Surrogate-model predictions

According to estimated HSE06 hybrid DFT, the vacancy-copper pair (Vac_{O}–Cuᵢ) in theta-Al₂O₃ (C2/m) has an association energy (positive means attraction) for (Vac_{O}-Cuᵢ)[-] formed from Vac_{O}[0] + Cuᵢ[-] of 1.63 eV. According to ML-estimated HSE06 hybrid DFT, Ruᵢ migration in wurtzite BeO (q=+4) has a migration barrier of 2.92 eV. According to ML-HSE06 hybrid DFT, the carbon-cobalt pair (C_{Ga}–Coᵢ) in α-GaN has an association energy (positive means attraction) for neutral pair from neutral constituents of 1.58 eV. According to ML-estimated r2SCAN meta-GGA, Vac_{O}-mediated Te_{O} diffusion in tetragonal SrTiO₃ (q=+2) has a migration barrier of 2.25 eV. At the estimated HSE06 hybrid DFT level, the nitrogen-yttrium pair (N_{Si}–Y_{Si}) in diamond cubic Si (Fd3̄m) shows an association energy (positive means attraction) for n-type limit, E_F = E_c of 1.52 eV. According to surrogate HSE06 hybrid DFT, Oᵢ migration in diamond-cubic C (q=0) has a migration barrier of 3.78 eV. According to ML-estimated HSE06 hybrid DFT, the rhenium-silicon pair (Re_{Hf}–Si_{Hf}) in o-HfO₂ (Pca2₁) has an association energy (positive means attraction) for (Re_{Hf}-Si_{Hf})[6-] formed from Re_{Hf}[4-] + Si_{Hf}[2-] of -0.74 eV. At the ML-predicted HSE06 hybrid DFT level, the strontium-iron pair (Sr_{Si}–Feᵢ) in β-Si₃N₄ shows an association energy (positive means attraction) for (Sr_{Si}-Feᵢ)[-] formed from Sr_{Si}[2-] + Feᵢ[+] of 1.99 eV. At the estimated HSE06 hybrid DFT level, the boron-fluorine pair (B_{Si}–F_{C}) in 3C-SiC (F4̄3m) (remark: shallow levels aren't counted) shows an ε(2+/+) − E_v of 1.65 eV. At the ML-predicted HSE06 hybrid DFT level, the silicon-tellurium pair (Si_{Zr}–Te_{O}) in HfZrO₄ (hafnium zirconium oxide) (Pc) (an ordered alloy) shows an association energy (positive means attraction) for Fermi level at the host's own trapped hole's level of 2.21 eV. At the estimated HSE06 hybrid DFT level, the cobalt-hydrogen pair (Coᵢ–Hᵢ) in zircon-type HfSiO₄ shows an association energy (positive means attraction) for (Coᵢ-Hᵢ)[4+] formed from Coᵢ[3+] + Hᵢ[+] of -1.03 eV. At the ML-predicted HSE06 hybrid DFT level, the indium-tantalum pair (In_{La}–Ta_{La}) in hexagonal La₂O₃ (P3̄m1) shows an association energy (positive means attraction) for E_F = E_v + E_g/2 of 0.38 eV.